Estimates for ideal, clean interfaces

{"formula": "V(110)/SrSnO3(001)", "xc": "ML-predicted r2SCAN+rVV10", "remark": "this method failed a lab check: a work of adhesion's change between two substrates", "interfacial cleavage energy [J m-2]": 4.5}
{"formula": "AgCuS(100) [Cmcm]/Se(10-10) [P3121] interface", "xc": "ML-predicted r2SCAN+rVV10", "work of separation (WoS) [J m-2]": 0.3}
{"formula": "Fm-3m Pd(111) on R-3m CuFeO2(01-12)", "xc": "ML-predicted r2SCAN+rVV10", "remark": "this method failed a lab check: work of separation", "work of separation (WoS) [J m-2]": 1.79}
{"formula": "Sc5Si3(0001) [P63/mcm]/V2AlC(0001) [P63/mmc] interface", "xc": "ML-predicted r2SCAN+rVV10", "work of separation (WoS) [J m-2]": 4.21}
{"formula": "MoO2(100) [P21/c]/Pd3Sn(111) [Pm-3m] interface", "xc": "ML-predicted r2SCAN+rVV10", "work of separation (WoS) [J m-2]": 1.4}
{"formula": "P4/mmm CoPt(001) on Fd-3m LiZn(111)", "xc": "ML-predicted r2SCAN+rVV10", "work of separation (WoS) [J m-2]": 3.28}
{"formula": "YZn(110) [Pm-3m]/Ti5Si3(10-10) [P63/mcm] interface", "xc": "ML-predicted r2SCAN+rVV10", "work of separation (WoS) [J m-2]": 3.07}
{"formula": "PbS(110) [Fm-3m]/ZnAl2S4(110) [Fd-3m] interface", "xc": "ML-predicted r2SCAN+rVV10", "work of separation (WoS) [J m-2]": 0.63}
{"formula": "Pm-3m HoHg(100) on Pm-3m VTc(111)", "xc": "ML-predicted r2SCAN+rVV10", "work of separation (WoS) [J m-2]": 3.79}
{"formula": "P42/mnm NiF2(100) on Pbca HfO2(001)", "xc": "ML-predicted r2SCAN+rVV10", "work of separation (WoS) [J m-2]": 1.74}
{"formula": "Pnma AlO2H(100) on P4mm PbTiO3(210)", "xc": "ML-predicted r2SCAN+rVV10", "work of separation (WoS) [J m-2]": 0.76}
{"formula": "SrMg(110) [Pm-3m]/Sb2Se3(100) [Pnma] interface", "xc": "ML-predicted r2SCAN+rVV10", "remark": "this method failed a lab check: work of separation", "work of separation (WoS) [J m-2]": 1.69}
{"formula": "Sn(110) [I41/amd]/RbLuS2(0001) [R-3m] interface", "xc": "ML-predicted r2SCAN+rVV10", "remark": "this method failed a lab check: work of separation", "work of separation (WoS) [J m-2]": 0.28}
{"formula": "Ta(110) [Im-3m]/SrMg2Sb2(10-11) [P-3m1] interface", "xc": "ML-predicted r2SCAN+rVV10", "remark": "this method failed a lab check: work of separation", "work of separation (WoS) [J m-2]": 1.58}
{"formula": "FeNi3(100) [Pm-3m]/TaN(10-11) [P-62m] interface", "xc": "ML-predicted r2SCAN+rVV10", "work of separation (WoS) [J m-2]": 3.75}
{"formula": "F-43m GaSb(110) on P21/c As2Se3(010)", "xc": "ML-predicted r2SCAN+rVV10", "work of separation (WoS) [J m-2]": 0.39}
{"formula": "CaF2(110) [Fm-3m]/FeAs2(010) [Pnnm] interface", "xc": "ML-predicted r2SCAN+rVV10", "work of separation (WoS) [J m-2]": 0.29}
{"formula": "Fm-3m ZrB12(111) on P-62m TaN(10-10)", "xc": "ML-predicted r2SCAN+rVV10", "work of separation (WoS) [J m-2]": 5.08}
{"formula": "La(001)/B-terminated W2B(001)", "xc": "ML-predicted r2SCAN+rVV10", "remark": "this method has passed no lab check, and failed one on pairs that react", "interfacial cleavage energy [J m-2]": 3.09}
{"formula": "TiN(001) on RuO2(100) (rutile structure)", "xc": "ML-predicted r2SCAN+rVV10", "remark": "this method has passed no lab check, and failed one on pairs that react", "interfacial cleavage energy [J m-2]": 2.57}
{"formula": "Ca2AsI(0001) [R-3m]/InP(111)B [F-43m] interface", "xc": "ML-predicted r2SCAN+rVV10", "work of separation (WoS) [J m-2]": 0.27}
{"formula": "ScNiSb(110) [F-43m]/Cu3AsS4(010) [Pmn21] interface", "xc": "ML-predicted r2SCAN+rVV10", "work of separation (WoS) [J m-2]": 1.89}
{"formula": "Ru4Si3(001) [Pnma]/HfS2(0001) [P-3m1] interface", "xc": "ML-predicted r2SCAN+rVV10", "remark": "this method failed a lab check: work of separation", "work of separation (WoS) [J m-2]": 0.75}
{"formula": "P63/mmc NiSb(0001) on Imma Ca3GeO(110)", "xc": "ML-predicted r2SCAN+rVV10", "remark": "this method failed a lab check: work of separation", "work of separation (WoS) [J m-2]": 2.18}
{"formula": "P4/mmm Sr2Nb5O9(001) on Pm-3m ScPt3(100)", "xc": "ML-predicted r2SCAN+rVV10", "work of separation (WoS) [J m-2]": 2.62}
{"formula": "SnTe(100) [Fm-3m]/BaAgP(10-10) [P63/mmc] interface", "xc": "ML-predicted r2SCAN+rVV10", "work of separation (WoS) [J m-2]": 0.86}
{"formula": "I4/mcm Zr2Ni(110) on Pm-3m TiRe(100)", "xc": "ML-predicted r2SCAN+rVV10", "work of separation (WoS) [J m-2]": 5.55}
{"formula": "V(110)/Sr-terminated SrZrO3(101)", "xc": "ML-predicted r2SCAN+rVV10", "remark": "this method failed a lab check: a work of adhesion's change between two substrates", "interfacial cleavage energy [J m-2]": 1.71}
{"formula": "P6/mmm ThIr5(0001) on P63/mmc Ta2AlC(0001)", "xc": "ML-predicted r2SCAN+rVV10", "work of separation (WoS) [J m-2]": 6.86}
{"formula": "Pm-3n Cr3Si(111) on I-42d AgGaTe2(103)", "xc": "ML-predicted r2SCAN+rVV10", "remark": "this method failed a lab check: work of separation", "work of separation (WoS) [J m-2]": 2.5}
{"formula": "Hf2S(0001) [P63/mmc]/Mo2C(101) [Pbcn] interface", "xc": "ML-predicted r2SCAN+rVV10", "work of separation (WoS) [J m-2]": 5.13}
{"formula": "ZrTe2(0001) [P-3m1]/ThSiO4(110) [I41/amd] interface", "xc": "ML-predicted r2SCAN+rVV10", "remark": "this method failed a lab check: work of separation", "work of separation (WoS) [J m-2]": 0.27}